Task: estimate the ML-r2SCAN+rVV10 shifted to the HSE06 gap result for Nb₃SBr₆Cl in Cm.
Answer: Δn(λ → ∞) 0.37

Task: estimate the ML-r2SCAN meta-GGA result for TiGe₂O₆ in C2/c (at 300 K).
Answer: median free path of the heat carriers 8.7 nm